Approximate values from a learned model for known or invented materials (not first-principles results).

Compound; Symmetry; Theory; Remark; Amorphous limit of the lattice thermal conductivity [W m⁻¹ K⁻¹]
Sr3Ni4; P-3m1; ML-r2SCAN; probably metallic, and in good metals electrons carry most of the heat; 0.45
sodamide; P2_1/m; ML-r2SCAN+rVV10; -; 1.3
Hg5Sb; Cmmm; ML-r2SCAN; probably metallic, and in good metals electrons carry most of the heat; 0.24
Dy2Hf3Se6; C2/m; ML-r2SCAN; probably metallic, and in good metals electrons carry most of the heat; 0.58
BaSrV2F8; I-4; ML-r2SCAN+U; -; 0.78
Sr2PtIn6; P-3m1; ML-r2SCAN; probably metallic, and in good metals electrons carry most of the heat; 0.40
Ba6In2N; P21/c; ML-r2SCAN; probably metallic, and in good metals electrons carry most of the heat; 0.24
HfOSe; P2_13; ML-r2SCAN; -; 0.9